ML-HSE06+SOC gives InAs0.125P0.875/In0.9375Al0.0625P on CdS0.9375Te0.0625(110) (remark: this method failed a lab check) a band offset VBM(InAs0.125P0.875) − VBM(In0.9375Al0.0625P) of 0.1 eV.
ML-HSE06+SOC gives the GaAs/InxAl1−xP (x = 0.375) interface (substrate: In0.875Al0.125As(001)) (remark: this method failed a lab check) a band offset VBM(GaAs) − VBM(In0.375Al0.625P) of 0.7 eV.
ML-HSE06+SOC gives the Ge1−xSnx (x = 0.125)/GaP1−xSbx (x = 0.6875) interface (substrate: Si0.71875Ge0.28125(001)) (remark: this method failed a lab check) a band offset VBM(Ge0.875Sn0.125) − VBM(GaP0.3125Sb0.6875) of 0.1 eV.
ML-HSE06+SOC gives the Si1−xGex (x = 0.59375)/Si interface (substrate: Si0.25Ge0.75(001)) (remark: this method failed a lab check) a band offset VBM(Si0.40625Ge0.59375) − VBM(Si) of 0.3 eV.
ML-HSE06+SOC predicts that the InxGa1−xSb (x = 0.0625)/GaSb interface (substrate: GaSb(001)) (remark: this method failed a lab check) has a band offset VBM(In0.0625Ga0.9375Sb) − VBM(GaSb) of 0.0 eV.
ML-HSE06+SOC gives the ZnxCd1−xTe (x = 0.0625)/In0.4375Al0.5625P0.1875Sb0.8125 interface (substrate: CdTe(001)) (remark: this method failed a lab check) a band offset VBM(Zn0.0625Cd0.9375Te) − VBM(In0.4375Al0.5625P0.1875Sb0.8125) of -0.5 eV.
ML-HSE06+SOC gives the HgxCd1−xS (x = 0.625)/InxAl1−xAs (x = 0.25) interface (substrate: GaSb(001)) (remark: this method failed a lab check) a band offset VBM(Hg0.625Cd0.375S) − VBM(In0.25Al0.75As) of -0.5 eV.
ML-HSE06+SOC gives the Al0.25Ga0.75As0.8125Sb0.1875/AlAs interface (substrate: AlAs(001)) (remark: this method failed a lab check) a band offset VBM(Al0.25Ga0.75As0.8125Sb0.1875) − VBM(AlAs) of 0.8 eV.
ML-HSE06+SOC predicts that the Si1−xGex (x = 0.71875)/In0.0625Ga0.9375As0.9375P0.0625 interface (substrate: Si(001)) (remark: this method failed a lab check) has a band offset VBM(Si0.28125Ge0.71875) − VBM(In0.0625Ga0.9375As0.9375P0.0625) of 0.3 eV.
ML-HSE06+SOC predicts that the InxAl1−xP (x = 0.3125)/GaAs interface (substrate: GaP(001)) (remark: this method failed a lab check) has a band offset VBM(In0.3125Al0.6875P) − VBM(GaAs) of -0.9 eV.
ML-HSE06+SOC predicts that the In0.625Ga0.375As0.9375P0.0625/InP interface (substrate: GaAs(001)) (remark: this method failed a lab check) has a band offset VBM(In0.625Ga0.375As0.9375P0.0625) − VBM(InP) of 0.5 eV.
ML-HSE06+SOC gives the In0.9375Ga0.0625As0.1875P0.8125/AlAs interface (substrate: AlAs0.25Sb0.75(001)) (remark: this method failed a lab check) a band offset VBM(In0.9375Ga0.0625As0.1875P0.8125) − VBM(AlAs) of 0.0 eV.
ML-HSE06+SOC gives the In0.1875Ga0.8125As0.25P0.5625Sb0.1875/InP interface (substrate: In0.625Al0.375As(001)) (remark: this method failed a lab check) a band offset VBM(In0.1875Ga0.8125As0.25P0.5625Sb0.1875) − VBM(InP) of 0.6 eV.
ML-HSE06+SOC predicts that the In0.375Al0.1875Ga0.4375As/InxAl1−xAs (x = 0.0625) interface (substrate: AlAs0.4375P0.5625(001)) (remark: this method failed a lab check) has a band offset VBM(In0.375Al0.1875Ga0.4375As) − VBM(In0.0625Al0.9375As) of 0.6 eV.
ML-HSE06+SOC predicts that the Cd0.0625Mg0.9375Se0.6875Te0.3125/InxAl1−xAs (x = 0.5625) interface (substrate: InP(001)) (remark: this method failed a lab check) has a band offset VBM(Cd0.0625Mg0.9375Se0.6875Te0.3125) − VBM(In0.5625Al0.4375As) of -0.8 eV.
ML-HSE06+SOC gives the AlxGa1−xSb (x = 0.75)/AlxGa1−xSb (x = 0.1875) interface (substrate: Al0.0625Ga0.9375As0.3125Sb0.6875(001)) (remark: this method failed a lab check) a band offset VBM(Al0.75Ga0.25Sb) − VBM(Al0.1875Ga0.8125Sb) of -0.2 eV.